Output of a DFT surrogate for real and hypothetical materials (not simulated directly)

compound; functional; remark; result
InGaAs (In content 50%)/In0.3125Al0.625Ga0.0625As heterojunction, (001) orientation, at the in-plane lattice constant of InP; ML-HSE06 with spin–orbit coupling; this method failed a lab check; valence band offset E_v(In0.5Ga0.5As) − E_v(In0.3125Al0.625Ga0.0625As) 0.27 eV
In0.3125Ga0.6875As0.6875P0.3125/In0.75Ga0.25As0.125P0.875 heterojunction, (001) orientation, at the in-plane lattice constant of GaAs; ML-HSE06 with spin–orbit coupling; this method failed a lab check; valence band offset E_v(In0.3125Ga0.6875As0.6875P0.3125) − E_v(In0.75Ga0.25As0.125P0.875) 0.23 eV